# Predictions of a model fitted to DFT for materials that may not exist (not first-principles results)

compound	symmetry	method	direct absorption at 589 nm [per μm]
Sc2S2FCl	Pmm2	ML-r2SCAN+rVV10 shifted to the HSE06 gap	0.0
RbCaAlBr₆	Imma	ML-r2SCAN shifted to the HSE06 gap	0.0
C₁₈H₁₂N₂O₄Sr	P1̄	ML-r2SCAN+rVV10 shifted to the HSE06 gap	0.0
KLiZnSe₂	I4̄m2	ML-r2SCAN+rVV10 shifted to the HSE06 gap	0.0
CH₄N₅Cl	Cc	ML-r2SCAN+rVV10 shifted to the HSE06 gap	0.0
CsTl₂CaF₅	Immm	ML-r2SCAN shifted to the HSE06 gap	0.0
BaCaFe₂Co₂O₁₂	P2₁	ML-r2SCAN+U shifted to the HSE06 gap	3.1
KGaGeSe₄	Cm	ML-r2SCAN+rVV10 shifted to the HSE06 gap	0.0
Ca₃FeCo₆SbO₁₆	P3m1	ML-r2SCAN+U shifted to the HSE06 gap	0.0
La₃Sc₃Co₂S₁₂	P1̄	ML-r2SCAN shifted to the HSE06 gap	16.9
ZrHTeBr	R3m	ML-r2SCAN+rVV10 shifted to the HSE06 gap	0.0
Ra₂Fe₂AlF₁₁	P3₂	ML-r2SCAN+U shifted to the HSE06 gap	0.0
Na₂Hg(HF₂)F₄	Pnnm	ML-r2SCAN shifted to the HSE06 gap	0.0
Bi2NiSiS6	C2/c	ML-r2SCAN+rVV10 shifted to the HSE06 gap	0.1
Sr₂OSe	Pnma	ML-r2SCAN+rVV10 shifted to the HSE06 gap	0.0
CdGa2SnO6	R3	ML-r2SCAN shifted to the HSE06 gap	0.0
La₄VO₈	Cmmm	ML-r2SCAN+U shifted to the HSE06 gap	0.0
Ca3Al2O6	R-3	ML-r2SCAN shifted to the HSE06 gap	0.0
SrCoF₄	I4₁/a	ML-r2SCAN+U+rVV10 shifted to the HSE06 gap	0.0
Mg₆N₃H₂Cl	P3̄m1	ML-r2SCAN shifted to the HSE06 gap	0.0
YScCS	R3m	ML-r2SCAN+rVV10 shifted to the HSE06 gap	25.9
K₂HTeSO₅F₃	P2₁/c	ML-r2SCAN shifted to the HSE06 gap	0.0
NiHfO₂	C222₁	ML-r2SCAN+U shifted to the HSE06 gap	14.5
CsNaBa₂(BO₃)₂	C2/m	ML-r2SCAN shifted to the HSE06 gap	0.0
Li₂AgCrI₄	Pmn2₁	ML-r2SCAN+rVV10 shifted to the HSE06 gap	0.0
RbAgSn₂Cl₆	R3	ML-r2SCAN+rVV10 shifted to the HSE06 gap	0.0
C₉H₁₇NO₆	P2₁	ML-r2SCAN+rVV10 shifted to the HSE06 gap	0.0
CuIn₄Ru₂H₁₃	P6₃/mmc	ML-r2SCAN shifted to the HSE06 gap	0.1
Ca4Cr7BSe2S14	C2/m	ML-r2SCAN+rVV10 shifted to the HSE06 gap	0.1
C₄H₃CuI₂O₂	P2₁/c	ML-r2SCAN+rVV10 shifted to the HSE06 gap	0.0
CsTlBr₂	R3̄m	ML-r2SCAN+rVV10 shifted to the HSE06 gap	0.0
SiC6N4H8Br6	Cmmm	ML-r2SCAN+rVV10 shifted to the HSE06 gap	0.0